Q: What does ML-r2SCAN+rVV10 with HSE06 band edges give for rhombohedral CdCl$_2$(0001) on top of cubic PbSe(100)?
A: The valence offset (film less substrate) is -4.4 eV.

Q: What does ML-r2SCAN+rVV10 with HSE06 band edges give for R-3m AgScO2(11-20) on P43212 Y2Ge2O7(100)?
A: The valence offset (film less substrate) is 2.3 eV.